Surrogate-model predictions

{"formula": "pyrite-type PdSb2(111)/cubic Mg2Sn(111) junction", "xc": "estimated r²SCAN+rVV10", "remark": "this method failed a lab check: work of separation", "interfacial work of separation [J/m2]": 1.8}